Output of a DFT surrogate for possibly hypothetical materials (not simulated directly):

At the ML-r2SCAN+rVV10 level, Fm-3m NaCl(100) on P21/m TiS3(001) (remark: this method failed a lab check) shows a separation work of 0.2 J m-2.

At the ML-r2SCAN+rVV10 level, P63/mmc Mg(10-10) on Fm-3m Co2MnSn(111) (remark: this method failed a lab check) shows a separation work of 3.1 J m-2.

At the ML-r2SCAN+rVV10 level, P63/mmc Cr2AlC(0001) on C2/m CuAl(001) (remark: this method failed a lab check) shows a separation work of 4.3 J m-2.

At the ML-r2SCAN+rVV10 level, R-3m Ac2Te3(0001) covered by P63/mmc Nb2GaC(0001) (remark: this method failed a lab check) shows a separation work of 1.6 J m-2.

According to ML-r2SCAN+rVV10, P63/mmc Mg(0001) covered by Im-3m Cr(100) (remark: this method failed a lab check) has a separation work of 1.9 J m-2.

At the ML-r2SCAN+rVV10 level, R-3c TeO3(01-12) on F-43m BP(110) (remark: this method failed a lab check) shows a separation work of 3.9 J m-2.

According to ML-r2SCAN+rVV10, P2/c InNbO4(110) on I4/mmm Sr2ZnN2(001) (remark: this method failed a lab check) has a separation work of 1.4 J m-2.

At the ML-r2SCAN+rVV10 level, P4/nmm HfSiS(001) on F-43m GaAs(110) (remark: this method failed a lab check) shows a separation work of 0.3 J m-2.

At the ML-r2SCAN+rVV10 level, Fm-3m TiN(100) on Fm-3m Mg2Ge(110) (remark: this method failed a lab check) shows a separation work of 0.9 J m-2.

According to ML-r2SCAN+rVV10, P21/c SrBiO3(011) on R-3m Bi2Te2S(0001) (remark: this method failed a lab check) has a separation work of 0.3 J m-2.

At the ML-r2SCAN+rVV10 level, Fm-3m NbC(100) covered by Fm-3m Rb2S(111) (remark: this method failed a lab check) shows a separation work of 0.3 J m-2.

At the ML-r2SCAN+rVV10 level, F-43m InAs(110) covered by P4/mbm Ta3B2(100) (remark: this method failed a lab check) shows a separation work of 2.7 J m-2.

At the ML-r2SCAN+rVV10 level, Fm-3m K2SiF6(110) on C2/c Ba2ZnO3(001), fit 3 (remark: this method failed a lab check) shows a separation work of 0.5 J m-2.

According to ML-r2SCAN+rVV10, Fm-3m Au(111) on R-3m RbNdS2(10-14) (remark: this method failed a lab check) has a separation work of 0.9 J m-2.

At the ML-r2SCAN+rVV10 level, Fm-3m ThN(100) covered by P4/nmm SrTiN2(001) (remark: this method failed a lab check) shows a separation work of 1.3 J m-2.

At the ML-r2SCAN+rVV10 level, I4/mmm Bi2O2Se(103) covered by R-3m Sb(01-15) (remark: this method failed a lab check) shows a separation work of 0.5 J m-2.

According to ML-r2SCAN+rVV10, I-4 Cu2ZnSnS4(100) covered by Pnma Co2Si(100) (remark: this method failed a lab check) has a separation work of 2.7 J m-2.

At the ML-r2SCAN+rVV10 level, Fd-3m Y2Ti2O7(110) on Pnma P2O5(100) (remark: this method failed a lab check) shows a separation work of 0.4 J m-2.

At the ML-r2SCAN+rVV10 level, P212121 BeO2H2(011) covered by P63/mmc K3Bi(10-10) (remark: this method failed a lab check) shows a separation work of 0.4 J m-2.

According to ML-r2SCAN+rVV10, R-3m RbTmS2(10-14) covered by P-6m2 NbN(10-12) (remark: this method failed a lab check) has a separation work of 1.6 J m-2.

At the ML-r2SCAN+rVV10 level, Cmc21 Ag2GeS3(100) covered by Fm-3m Pt(111) (remark: this method failed a lab check) shows a separation work of 1.4 J m-2.

At the ML-r2SCAN+rVV10 level, I4/mmm Ba2ZrO4(001) on P63/m Si3N4(10-10) (remark: this method failed a lab check) shows a separation work of 2.2 J m-2.

According to ML-r2SCAN+rVV10, Pm-3m CsHgF3(110) covered by P63/mmc Ta2GaC(0001) (remark: this method failed a lab check) has a separation work of 3.6 J m-2.

According to ML-r2SCAN+rVV10, Fm-3m HfN(100) covered by P21/m HfSe3(001) (remark: this method failed a lab check) has a separation work of 1.8 J m-2.